Rough figures, taken from calculations and perturbed at random.

Based on approximate r2SCAN+rVV10 with HSE06 band edges, the valence band offset of Al2O3 with respect to GeO2 for C2/m Al2O3(100) on P42/mnm GeO2(100) is estimated at about 0.5 eV.
The table lists the approximate r2SCAN+rVV10 with HSE06 band edges valence band offset of GeSb2Te4 with respect to V2O5 for GeSb2Te4 (0001) [R-3m] deposited on V2O5 (001) [P2_1/m] as about 2.6 eV.
The approximate r2SCAN+rVV10 with HSE06 band edges data give the valence band offset of InSb with respect to PrScO3 for InSb (110) [F-43m] deposited on PrScO3 (100) [Pnma] (remark: 4f levels left out) as 3.8 eV.
According to approximate r2SCAN+rVV10 with HSE06 band edges, the valence band offset of RuAl2 with respect to SrN2O6 for RuAl2 (101) [Fddd] deposited on SrN2O6 (100) [Pa-3] equals 4.88 eV.
This section concerns ZrSe2 (0001) [P-3m1] deposited on CaWO4 (112) [I4_1/a], whose valence band offset of ZrSe2 with respect to CaWO4 in approximate r2SCAN+rVV10 with HSE06 band edges is 3.0 eV.
For P-4m2 AlInP2(112) [zincblende (110)] on R-3m TlBiTe2(10-14), we find the approximate r2SCAN+rVV10 with HSE06 band edges valence band offset of AlInP2 with respect to TlBiTe2 to be -0.38 eV.
Using approximate r2SCAN+rVV10 with HSE06 band edges, we find that the valence band offset of GeTe with respect to NbRuSb for R3m GeTe(11-20) on F-43m NbRuSb(110) is 0.38 eV.
The approximate r2SCAN+rVV10 with HSE06 band edges data give the valence band offset of RuAs2 with respect to CsGeI3 for Pnnm RuAs2(010) on R3m CsGeI3(11-20) as about -1.00 eV.
Applied to Fm-3m ThO2(110) on Pnnm OsSb2(110), approximate r2SCAN+rVV10 with HSE06 band edges gives the valence band offset of ThO2 with respect to OsSb2 as -1.7 eV.
Entry for GeTe (110) [Fm-3m] deposited on PbTi3O7 (100) [P2_1/m]: approximate r2SCAN+rVV10 with HSE06 band edges valence band offset of GeTe with respect to PbTi3O7 = 2.92 eV.
Entry for CaSe (100) [Fm-3m] deposited on Cu2ZnSiTe4 (001) [I-42m]: approximate r2SCAN+rVV10 with HSE06 band edges valence band offset of CaSe with respect to Cu2ZnSiTe4 = about -1.4 eV.
The approximate r2SCAN+rVV10 with HSE06 band edges valence band offset of YNiSb with respect to Ge for YNiSb (100) [F-43m] deposited on Ge (100) [Fd-3m] is about -0.18 eV.
The valence band offset of HfSe2 with respect to BN that approximate r2SCAN+rVV10 with HSE06 band edges assigns to HfSe2 (0001) [P-3m1] deposited on BN (0001) [P6_3/mmc] is 0.5 eV.
Going by approximate r2SCAN+rVV10 with HSE06 band edges, the valence band offset of SrMg2N2 with respect to SrZn2P2 for SrMg2N2 (0001) [P-3m1] deposited on SrZn2P2 (0001) [P-3m1] should be about -0.20 eV.
The entry for Bi2Te3 (0001) [R-3m] deposited on LaAlO3 (01-12) [R-3c] records the approximate r2SCAN+rVV10 with HSE06 band edges valence band offset of Bi2Te3 with respect to LaAlO3 as about 1.20 eV.
Question: For Cs2S3 (110) [Cmc2_1] deposited on Bi4O7 (010) [P-1], what is the valence band offset of Cs2S3 with respect to Bi4O7 in approximate r2SCAN+rVV10 with HSE06 band edges? Answer: 0.8 eV.
